Estimates from a network trained on simulations for known or invented materials (not first-principles results).

## amorphous Ti₀.₄₂Al₀.₃₂Hf₀.₂₆O₁.₈₄
ML-r2SCAN with HSE06's shift results
remark: a learned potential made the glass; this method failed a lab check
estimated Tauc gap energy ET: 4.2 eV

## amorphous Si₀.₄Al₀.₃La₀.₁₆Ta₀.₁₄O₁.₈₄
ML-r2SCAN with HSE06's shift results
remark: a learned potential made the glass; this method failed a lab check
estimated Tauc gap energy ET: 5.7 eV

## amorphous silicon hafnium aluminum oxynitride (Hf/(Si+Hf+Al) = 0.16, Al/(Si+Hf+Al) = 0.11, N/(N+O) = 0.59)
ML-r2SCAN with HSE06's shift results
remark: a learned potential made the glass; this method failed a lab check
estimated Tauc gap energy ET: 4.1 eV

## amorphous zinc yttrium oxynitride (Y/(Zn+Y) = 0.18, N/(N+O) = 0.9)
ML-r2SCAN with HSE06's shift results
remark: a learned potential made the glass; this method failed a lab check
estimated Tauc gap energy ET: 2.1 eV

## amorphous Hf₀.₇₈Al₀.₂₂O₁.₈₉
ML-r2SCAN with HSE06's shift results
remark: a learned potential made the glass; this method failed a lab check
estimated Tauc gap energy ET: 5.6 eV

## amorphous As₀.₁₁Te₀.₅₃Se₀.₃₆
ML-r2SCAN with HSE06's shift results
remark: a learned potential made the glass; this method failed a lab check
estimated Tauc gap energy ET: 0.7 eV

## amorphous Ta₀.₅₉Al₀.₂₆Hf₀.₁₅O₂.₁₆₅
ML-r2SCAN with HSE06's shift results
remark: a learned potential made the glass; this method failed a lab check
estimated Tauc gap energy ET: 4.8 eV

## amorphous potassium silicon oxynitride (Si/(K+Si) = 0.23, N/(N+O) = 0.18)
ML-r2SCAN with HSE06's shift results
remark: a learned potential made the glass; this method failed a lab check
estimated Tauc gap energy ET: 3.1 eV

## amorphous silicon calcium oxynitride (Ca/(Si+Ca) = 0.3, N/(N+O) = 0.48)
ML-r2SCAN with HSE06's shift results
remark: a learned potential made the glass; this method failed a lab check
estimated Tauc gap energy ET: 5.1 eV

## amorphous Bi₀.₆₂Nb₀.₃₈O₁.₈₈
ML-r2SCAN with HSE06's shift results
remark: a learned potential made the glass; this method failed a lab check
estimated Tauc gap energy ET: 3.6 eV

## amorphous aluminum silicon oxynitride (Si/(Al+Si) = 0.05, N/(N+O) = 0.16)
ML-r2SCAN with HSE06's shift results
remark: a learned potential made the glass; this method failed a lab check
estimated Tauc gap energy ET: 5.0 eV

## amorphous Si₀.₂₂Te₀.₇₈
ML-r2SCAN with HSE06's shift results
remark: a learned potential made the glass; this method failed a lab check
estimated Tauc gap energy ET: 0.9 eV